# A fitted model's guesses (not calculations)

TiGe2O6 in Cc, Al on Ti's site | ML-r²SCAN, against HSE06's band edges | distance of the deepest charge transition level from the closer band edge: 1.89 eV
Br1 Ho1 Se1 in Pmmn, no. 59, hydrogen in an interstitial position | ML-r²SCAN+rVV10, against HSE06's band edges (remark: 4f levels left out) | distance of the deepest charge transition level from the closer band edge: 1.35 eV
Ga2 S3 in P6_3cm, no. 185, tin incorporated on the sulfur sublattice | ML-r²SCAN, against HSE06's band edges | distance of the deepest charge transition level from the closer band edge: 1.15 eV
S2 Si1 in I-42d, no. 122, titanium incorporated on the silicon sublattice | ML-r²SCAN, against HSE06's band edges | distance of the deepest charge transition level from the closer band edge: 1.01 eV
F3 Y1 in Pnma, no. 62, titanium incorporated on the yttrium sublattice | ML-r²SCAN, against HSE06's band edges | distance of the deepest charge transition level from the closer band edge: 4.18 eV
Br3 Cl3 Ta1 Tl1 in R3m, no. 160, sulfur incorporated on the chlorine sublattice | ML-r²SCAN+rVV10, against HSE06's band edges | distance of the deepest charge transition level from the closer band edge: 1.21 eV
Ti3GeO8 in C222, Hf on Ge's site | ML-r²SCAN, against HSE06's band edges | distance of the deepest charge transition level from the closer band edge: 0.56 eV
Ga1 In3 O6 in Ia-3, no. 206, chlorine in an interstitial position | ML-r²SCAN, against HSE06's band edges | distance of the deepest charge transition level from the closer band edge: 1.13 eV
In1 P1 S1 Zn1 in R3m, no. 160, barium incorporated on the indium sublattice | ML-r²SCAN+rVV10, against HSE06's band edges | distance of the deepest charge transition level from the closer band edge: 0.53 eV
Ag2 Na3 O6 Tl1 in C2/m, no. 12, hydrogen in an interstitial position | ML-r²SCAN+rVV10, against HSE06's band edges | distance of the deepest charge transition level from the closer band edge: 0.63 eV
Zr8O8TeSe3S4 in P4mm, interstitial H | ML-r²SCAN+rVV10, against HSE06's band edges | distance of the deepest charge transition level from the closer band edge: 0.189 eV
Al1 S1 in R3m, no. 160, hydrogen in an interstitial position | ML-r²SCAN+rVV10, against HSE06's band edges | distance of the deepest charge transition level from the closer band edge: 0.87 eV
SnI4 in P21/c, Po on I's site | ML-r²SCAN+rVV10, against HSE06's band edges | distance of the deepest charge transition level from the closer band edge: 1.13 eV
Ge1 O8 Sn3 in Immm, no. 71, palladium incorporated on the tin sublattice | ML-r²SCAN, against HSE06's band edges | distance of the deepest charge transition level from the closer band edge: 0.67 eV
Pb4Zr3TiO12 in I4mm, Te on O's site | ML-r²SCAN, against HSE06's band edges | distance of the deepest charge transition level from the closer band edge: 1.16 eV
Cd4 S3 Se1 in Pmn2_1, no. 31, cesium incorporated on the cadmium sublattice | ML-r²SCAN+rVV10, against HSE06's band edges | distance of the deepest charge transition level from the closer band edge: 0.69 eV